Estimates, from a fitted model

Columns: ML-estimated band gap energy [electron volts]; ML-estimated θ_D [K]; ML-estimated incompressibility [GPa]; ML-estimated thermal conductivity κ [W/(m K)]
LaS3: 2.37 282 54 2.18
Al0.06Ga0.94N: 3.45 635 200 43.6
BaAs2V2O11: 2.46 386 55 2.28
AgDyBaSe3: 2.09 210 49 0.95
ErAs0.96Ta0.04O4: 5.54 438 150 8.0
Zn0.99In0.01As0.01Se0.99: 2.58 275 62 9.9
Cs2SeI6: 1.30 103 12 0.416
Cu2.09Zn0.71Hg0.35Ge0.95Se4: 1.05 243 67 1.57
Eu0.2Ce0.8N: 0.90 367 140 3.11
Pd2Hg3Na2Se8: 1.28 154 32 0.69
BaGa2Au2O7: 2.48 257 70 2.36
Re2P4Pd2PbO17: 1.64 319 60 3.63
OsF4: 1.50 223 28 3.14
EuIn1.4Zn0.6P2: 0.70 273 59 3.02
BaAg2GeS3Se: 1.90 198 42 0.483
Li0.31Ag0.69InSe2: 1.50 183 42 0.82
Hg2La2S5: 2.26 211 52 0.71
Na3ZnAl4.25Ga0.75O10: 4.95 504 80 3.60
NbErCa2O6: 3.97 495 150 2.21
Sn3MgCs2S8: 2.61 191 23 0.77
OsCs2Br3Cl3: 1.56 112 12 0.59
CaAgBiSe3: 0.88 195 46 0.495
SbRhTe0.99Se0.01: 0.45 306 120 6.3
Ba6.75Sr2.25Hf3Sn2Se19: 1.67 200 42 0.53
ZnLi2SiSe4: 3.08 261 43 2.31
KAg0.8Li0.2S: 2.23 215 28 0.88
Ba2CaSi2H2O8: 6.53 395 74 1.47
Cu2.95As0.1Sb0.9S4: 0.95 305 72 2.97
LaBiSSe0.95P0.05O: 0.56 215 64 1.22
FeMnLa2S6: 0.65 284 70 1.26
La3PS5Cl2: 3.23 257 49 1.14
BaCaMgAs2: 1.41 276 43 1.49